RhGe–H-terminated diamond(111) interface by ML-r²SCAN with HSE06 band edges (remark: this method failed a lab check) → electron injection barrier 4.78 eV
HfNi2Si2–Si(100) interface, with interfacial Cl by ML-r²SCAN with HSE06 band edges (remark: this method failed a lab check) → electron injection barrier 0.53 eV
AuSn–Si(100) interface, with interfacial H by ML-r²SCAN with HSE06 band edges (remark: this method failed a lab check) → electron injection barrier 0.61 eV
Ta5B6 on BAs(001) by ML-r²SCAN with HSE06 band edges (remark: this method failed a lab check) → electron injection barrier 1.31 eV
Ag3Sb–Ge(110) interface by ML-r²SCAN with HSE06 band edges (remark: this method failed a lab check) → electron injection barrier 0.66 eV
V3Pd on Si(001), with segregated Al by ML-r²SCAN with HSE06 band edges (remark: this method failed a lab check) → electron injection barrier 0.50 eV
TiAl–α-Ga2O3(0001) interface by ML-r²SCAN with HSE06 band edges (remark: this method failed a lab check) → electron injection barrier -0.11 eV
ScCu2Ga–Si(110) interface, with interfacial Mg by ML-r²SCAN with HSE06 band edges (remark: this method failed a lab check) → electron injection barrier 0.33 eV
V2AlC–diamond(100) interface by ML-r²SCAN with HSE06 band edges (remark: this method failed a lab check) → electron injection barrier 3.90 eV
TiZn3–ZnO(10-10) interface by ML-r²SCAN with HSE06 band edges (remark: this method failed a lab check) → electron injection barrier -0.34 eV
V3Si–6H-SiC(0001) interface by ML-r²SCAN with HSE06 band edges (remark: this method failed a lab check) → electron injection barrier 0.69 eV
ZrH–GaSb(110) interface by ML-r²SCAN with HSE06 band edges (remark: this method failed a lab check) → electron injection barrier 0.30 eV
La on AlN(0001) by ML-r²SCAN with HSE06 band edges (remark: this method failed a lab check) → electron injection barrier 2.22 eV
FeB4–GaAs(100) interface by ML-r²SCAN with HSE06 band edges (remark: this method failed a lab check) → electron injection barrier 0.61 eV
TaNi2Ga–c-BN(110) interface by ML-r²SCAN with HSE06 band edges (remark: this method failed a lab check) → electron injection barrier 2.97 eV
WB–AlN(0001) interface by ML-r²SCAN with HSE06 band edges (remark: this method failed a lab check) → electron injection barrier 2.82 eV
Sc–GaN(10-10) interface by ML-r²SCAN with HSE06 band edges (remark: this method failed a lab check) → electron injection barrier 0.65 eV
Ta2AlC–Ge(110) interface by ML-r²SCAN with HSE06 band edges (remark: this method failed a lab check) → electron injection barrier 0.36 eV
YNi–4H-SiC(0001) interface by ML-r²SCAN with HSE06 band edges (remark: this method failed a lab check) → electron injection barrier 1.12 eV
TiB on ZnO(000-1) by ML-r²SCAN with HSE06 band edges (remark: this method failed a lab check) → electron injection barrier -0.09 eV
PdSn3–Si(110) interface by ML-r²SCAN with HSE06 band edges (remark: this method failed a lab check) → electron injection barrier 0.69 eV
TiRu–GaAs(110) interface by ML-r²SCAN with HSE06 band edges (remark: this method failed a lab check) → electron injection barrier 0.46 eV
Ni2Ga3 on Si(001) by ML-r²SCAN with HSE06 band edges (remark: this method failed a lab check) → electron injection barrier 0.54 eV
InP3–GaSb(110) interface by ML-r²SCAN with HSE06 band edges (remark: this method failed a lab check) → electron injection barrier 0.36 eV